- In0.6875Ga0.3125As/Al0.375Ga0.625As0.125Sb0.875 on In0.82Al0.18As(001): ML-HSE06 + spin-orbit coupling (remark: this method failed a lab check) E_v(first layer) - E_v(second layer) -0.4 eV